{"compound": "NaCoGeO4", "space_group": "P2/m", "system": "vacancy on the O sublattice", "method": "ML-r2SCAN with HSE06 band edges", "remark": "further charges may be stable", "(0/+1) thermodynamic transition level above the valence band edge [eV]": 2.36}
{"compound": "MgTiO3", "space_group": "R-3", "system": "interstitial Li", "method": "ML-HSE", "remark": "further charges may be stable", "(0/+1) thermodynamic transition level above the valence band edge [eV]": 4.38}
{"compound": "AgCd2InS4", "space_group": "I-42m", "system": "substitutional Y impurity at the Cd site", "method": "ML-r2SCAN+rVV10 with HSE06 band edges", "remark": "further charges may be stable", "(0/+1) thermodynamic transition level above the valence band edge [eV]": 1.73}
{"compound": "Lu5InS9", "space_group": "P-1", "system": "S on In's site", "method": "ML-HSE", "remark": "further charges may be stable", "(0/+1) thermodynamic transition level above the valence band edge [eV]": 0.96}
{"compound": "Ac2TiO5", "space_group": "Pnma", "system": "interstitial Ti", "method": "ML-HSE", "remark": "further charges may be stable", "(0/+1) thermodynamic transition level above the valence band edge [eV]": 4.68}
{"compound": "Cs2AgVS4", "space_group": "Fddd", "system": "vacancy on the vanadium sublattice", "method": "ML-r2SCAN with HSE06 band edges", "remark": "further charges may be stable", "(0/+1) thermodynamic transition level above the valence band edge [eV]": 1.17}
{"compound": "Sn3GeO8", "space_group": "C222", "system": "substitutional F impurity at the O site", "method": "ML-HSE", "remark": "further charges may be stable", "(0/+1) thermodynamic transition level above the valence band edge [eV]": 3.17}
{"compound": "Sr4YMg2AlN6", "space_group": "P21/c", "system": "Al on the Mg site", "method": "ML-DD-RSH-CAM", "remark": "further charges may be stable", "(0/+1) thermodynamic transition level above the valence band edge [eV]": 3.17}
{"compound": "Rh2O(SeO3)2", "space_group": "Pba2", "system": "H interstitial defect", "method": "ML-HSE", "remark": "further charges may be stable", "(0/+1) thermodynamic transition level above the valence band edge [eV]": 1.84}
{"compound": "KCu2NbSe4", "space_group": "Ama2", "system": "substitutional Zn impurity at the Cu site", "method": "ML-DD-RSH-CAM", "remark": "further charges may be stable", "(0/+1) thermodynamic transition level above the valence band edge [eV]": 1.87}
{"compound": "SiC", "space_group": "P63mc", "system": "substitutional N impurity at the C site", "method": "ML-r2SCAN with HSE06 band edges", "remark": "further charges may be stable", "(0/+1) thermodynamic transition level above the valence band edge [eV]": 2.93}
{"compound": "Cs2Bi4Se7", "space_group": "P21/m", "system": "Se on the Bi site", "method": "ML-HSE", "remark": "further charges may be stable", "(0/+1) thermodynamic transition level above the valence band edge [eV]": 0.66}
{"compound": "Mg2Nb2Zn2O9", "space_group": "P21/c", "system": "H interstitial defect", "method": "ML-r2SCAN with HSE06 band edges", "remark": "further charges may be stable", "(0/+1) thermodynamic transition level above the valence band edge [eV]": 4.08}
{"compound": "NbS3", "space_group": "P-1", "system": "substitutional P impurity at the S site", "method": "ML-DD-RSH-CAM", "remark": "further charges may be stable", "(0/+1) thermodynamic transition level above the valence band edge [eV]": 0.50}
{"compound": "TbNiSb", "space_group": "F-43m", "system": "Sb on the Ni site", "method": "ML-HSE", "remark": "further charges may be stable; 4f levels left out", "(0/+1) thermodynamic transition level above the valence band edge [eV]": 0.38}
{"compound": "Na2S2", "space_group": "P63/mmc", "system": "As on S's site", "method": "ML-r2SCAN with HSE06 band edges", "remark": "further charges may be stable", "(0/+1) thermodynamic transition level above the valence band edge [eV]": 0.51}
{"compound": "fischesserite Ag3AuSe2", "system": "substitutional Sr impurity at the Ag site", "method": "ML-DD-RSH-CAM", "remark": "further charges may be stable", "(0/+1) thermodynamic transition level above the valence band edge [eV]": 0.92}
{"compound": "C12H13NO2", "space_group": "C2", "system": "interstitial C", "method": "ML-HSE", "remark": "further charges may be stable", "(0/+1) thermodynamic transition level above the valence band edge [eV]": 1.46}
{"compound": "C19H20O", "space_group": "Cmc21", "system": "substitutional Cl impurity at the O site", "method": "ML-HSE", "remark": "further charges may be stable", "(0/+1) thermodynamic transition level above the valence band edge [eV]": 0.85}
{"compound": "In2S3", "space_group": "Imm2", "system": "substitutional F impurity at the S site", "method": "ML-r2SCAN with HSE06 band edges", "remark": "further charges may be stable", "(0/+1) thermodynamic transition level above the valence band edge [eV]": 1.61}
{"compound": "ZnGeO3", "space_group": "R3c", "system": "substitutional Cl impurity at the O site", "method": "ML-r2SCAN with HSE06 band edges", "remark": "further charges may be stable", "(0/+1) thermodynamic transition level above the valence band edge [eV]": 3.68}
{"compound": "Ag2CdSiTeSe3", "space_group": "Cm", "system": "substitutional Dy impurity at the Cd site", "method": "ML-HSE", "remark": "further charges may be stable; 4f levels left out", "(0/+1) thermodynamic transition level above the valence band edge [eV]": 1.18}
{"compound": "orthorhombic perovskite SrZrO3", "space_group": "Pnma", "system": "substitutional Ba impurity at the Sr site", "method": "ML-r2SCAN with HSE06 band edges", "remark": "further charges may be stable", "(0/+1) thermodynamic transition level above the valence band edge [eV]": 0.96}
{"compound": "NaLu17TaN3O24", "space_group": "P1", "system": "vacancy on the O sublattice", "method": "ML-DD-RSH-CAM", "remark": "further charges may be stable", "(0/+1) thermodynamic transition level above the valence band edge [eV]": 3.81}
{"compound": "BaSi7P10", "space_group": "P1", "system": "interstitial P", "method": "ML-HSE", "remark": "further charges may be stable", "(0/+1) thermodynamic transition level above the valence band edge [eV]": 1.33}
{"compound": "KHg2O2I", "space_group": "P6222", "system": "vacancy on the O sublattice", "method": "ML-HSE", "remark": "further charges may be stable", "(0/+1) thermodynamic transition level above the valence band edge [eV]": 0.84}
{"compound": "NaAsS2", "space_group": "Cc", "system": "Sb on As's site", "method": "ML-HSE", "remark": "further charges may be stable", "(0/+1) thermodynamic transition level above the valence band edge [eV]": 0.33}
{"compound": "AlVO4", "space_group": "P-1", "system": "substitutional Au impurity at the Al site", "method": "ML-HSE", "remark": "further charges may be stable", "(0/+1) thermodynamic transition level above the valence band edge [eV]": 1.33}
{"compound": "Cd3SeS2", "space_group": "Fdd2", "system": "In on Cd's site", "method": "ML-r2SCAN+rVV10 with HSE06 band edges", "remark": "further charges may be stable", "(0/+1) thermodynamic transition level above the valence band edge [eV]": 1.86}
{"compound": "BaZrS3", "space_group": "Pnma", "system": "Ga interstitial defect", "method": "ML-DD-RSH-CAM", "remark": "further charges may be stable", "(0/+1) thermodynamic transition level above the valence band edge [eV]": 2.04}
{"compound": "orthorhombic Ag8GeS6", "system": "substitutional O impurity at the S site", "method": "ML-HSE", "remark": "further charges may be stable", "(0/+1) thermodynamic transition level above the valence band edge [eV]": 0.11}
{"compound": "tetragonal Sr2CaWO6", "system": "substitutional Ga impurity at the Ca site", "method": "ML-r2SCAN with HSE06 band edges", "remark": "further charges may be stable", "(0/+1) thermodynamic transition level above the valence band edge [eV]": 4.00}